1. trigonal Ba6 Ge2 Pd1 Pt6 Sn8 Sr3 (P3): ML-r2SCAN interband contribution to ε2 at 1.5 eV 16.3
2. orthorhombic Ge1 Hf1 Pr1 Sc1 Tl3 (Pmm2): ML-r2SCAN interband contribution to ε2 at 1.5 eV 26.7
3. tetragonal Pd4 Si3 Sr2 (I4̄m2): ML-r2SCAN interband contribution to ε2 at 1.5 eV 17.7
4. tetragonal Ba2 Ga1 Hf3 Pt4 (P4̄m2): ML-r2SCAN interband contribution to ε2 at 1.5 eV 20.2
5. orthorhombic Cr1 Ga2 Hf1 (Pnma): ML-r2SCAN interband contribution to ε2 at 1.5 eV 25.3
6. BaCoCu (P-6m2): ML-r2SCAN interband contribution to ε2 at 1.5 eV 21.1
7. rhombohedral Ga9 La8 S3 Se12 Y16 (R3̄m): ML-r2SCAN interband contribution to ε2 at 1.5 eV 13.7
8. tetragonal H12 Pd4 Sr3 (P4/mmm): ML-r2SCAN interband contribution to ε2 at 1.5 eV 3.06